Surrogate-model predictions

Calculations on Fd-3m HfMo2(110) on Ama2 Sr2GeSe4(010) with ML-r2SCAN+rVV10 (remark: this method failed a lab check: work of separation) yield a work of separation of 2.11 J m-2.